Task: estimate the ML-r²SCAN+rVV10 result for amorphous AlTiC (atomic ratio Al:Ti:C = 42:7:51, 2.042 g/cc) (remark: a learned potential made the glass).
Answer: energy of formation 0.2 eV/atom

Task: estimate the ML-r²SCAN+rVV10 result for C<sub>30</sub>H<sub>48</sub>O<sub>2</sub> [P-1, No. 2].
Answer: electron band mass 6 m₀

Task: estimate the ML-r2SCAN result for PdFeMn [Imma].
Answer: estimated band gap 0.0 eV

Q: What does ML-HSE06 give for YScSiO5 [C2/c] (remark: without LO-TO splitting)?
A: The maximum zone-center phonon frequency (no LO-TO splitting) is 970 1/cm.

Q: What does ML-r²SCAN+U give for Fe<sub>5</sub>Na<sub>4</sub>O<sub>10</sub> [P-1, No. 2] (at 300 K)?
A: The isotopically pure lattice thermal conductivity is 4 W m⁻¹ K⁻¹.

Q: What does ML-r²SCAN+rVV10 give for amorphous Zr<sub>26.6</sub>Si<sub>5.1</sub>Al<sub>2</sub>O<sub>66.3</sub> (remark: a learned potential made the glass)?
A: The Young modulus is 128 GPa.

Q: What does ML-r²SCAN+rVV10 give for the (001) LiSbSr surface [Pnma, No. 62] (from the bulk band edges)?
A: The ionization energy is 2.3 eV.

Task: estimate the ML-r²SCAN and r²SCAN+rVV10 result for Cs2ThCl6 [Fm-3m].
Answer: static dielectric constant ε<sub>0</sub> 6.2

Q: What does ML-r2SCAN give for the (010) CuGe<sub>4</sub>O<sub>12</sub>Tb<sub>2</sub> surface [P-1, No. 2] (from the bulk band edges) (remark: 4f levels left out)?
A: The ionization energy is 7.5 eV.

Q: What does ML-r2SCAN give for amorphous Si<sub>20.3</sub>La<sub>13.5</sub>Ti<sub>1.8</sub>O<sub>64.4</sub> (remark: a learned potential made the glass)?
A: The ΔE<sub>f</sub> is -3.3 eV/atom.

Task: estimate the ML-HSE06 result for La<sub>4</sub>N<sub>2</sub>Se<sub>3</sub> [C2/m, No. 12].
Answer: estimated band gap 2.1 eV

Task: estimate the ML-r²SCAN+rVV10 with HSE06 band edges result for interstitial H in InAl2Sb3 [Cc] (in the growth that favours it most) (remark: further charges may be stable).
Answer: defect formation energy E^f for a mid-gap Fermi level 1.6 eV

Q: What does ML-r2SCAN give for PdSi on Ga2AsSb(110)?
A: The interface energy is 0.5 J/m^2.

Task: estimate the ML-r²SCAN with HSE06 band edges result for HfMo<sub>2</sub> deposited on aluminum nitride (0001) (remark: this method failed a lab check).
Answer: E<sub>c</sub> − E<sub>F</sub> at the interface 3.1 eV

Task: estimate the ML-r²SCAN+rVV10 result for F-43m cadmium selenide (110) covered by C2/m Gd<sub>3</sub>BiO<sub>3</sub>(20-1) (remark: this method failed a lab check).
Answer: ideal work of separation 1.1 J/m^2

Q: What does ML-r2SCAN give for a-ZrO<sub>2</sub> covered by Re<sub>3</sub>W (remark: a learned potential made the glass; this method failed a lab check)?
A: The effective work function is 4.2 eV.

Q: What does ML-r2SCAN give for the (21-31) distrontium silicide surface [P-62m, No. 189]?
A: The surface energy per unit area is 0.6 J/m^2.

Task: estimate the ML-r2SCAN result for Ag<sub>2</sub>S<sub>4</sub>SiSn [Ama2, No. 40].
Answer: hole effective mass 0.9 m₀

Task: estimate the ML-r2SCAN result for Cl<sub>12</sub>Cs<sub>2</sub>KPd<sub>3</sub> [C2, No. 5].
Answer: electron band mass 2.5 m₀

Task: estimate the ML-r2SCAN result for the (21-30) Au<sub>2</sub>YZn<sub>3</sub> surface [P6/mmm, No. 191].
Answer: electron work function 3.9 eV

Q: What does ML-HSE06 give for Cr<sub>6</sub>Gd<sub>3</sub>O<sub>19</sub>Sb<sub>3</sub>Y [Amm2, No. 38]?
A: The high-frequency dielectric constant is 5.4.

Task: estimate the ML-r²SCAN+rVV10 result for the (121) LaSe<sub>3</sub>Y surface [Pnma, No. 62].
Answer: ionization energy 5.6 eV

Q: What does ML-r²SCAN+U+rVV10 give for Cl<sub>7</sub>Fe<sub>2</sub>Fr [C2/m, No. 12]?
A: The electron band mass is 28 m₀.

Task: estimate the ML-r²SCAN+rVV10 with HSE06 band edges result for Ir on Al's site in Ag2GaAlTe4 [I-4] (remark: further charges may be stable).
Answer: acceptor ionization energy (0/−1) 0.8 eV